ML estimates for materials that may not exist (not calculations):

With ML-r²SCAN+SOC, we obtain for TlRa2VO6 (I4/m) a conduction spin splitting coefficient α of 0.0000 eV Å.

With ML-r2SCAN, we obtain for Mn2Nb6Cr3Fe5 (P63/mmc) a size of the spin polarisation at Fermi level of 1.1 %.

Calculations on TiNi5Ge (P4/mmm) with ML-r2SCAN yield a daylight through a 10 nm film of 11.9 %.

With ML-r2SCAN, we obtain for SrZrCu (C2/m) a states at the Fermi level of 0.76 per eV per atom.

With ML-r2SCAN, we obtain for Sr2Mg12Ge7 (P-6) a transverse sound speed of 3.30 km/s.

Calculations on Sr3SiC2O4 (Cm) with ML-r²SCAN shifted to the HSE06 gap yield an onset of direct absorption at 10 per μm of 4.39 eV.

Calculations on Zn3CdS4 (P-43m) with ML-r2SCAN yield a largest longitudinal e of 0.21 C/m².

With ML-r²SCAN+rVV10, we obtain for AcNaBr4 (C2/m) a distance to the next valence band of 0.172 eV.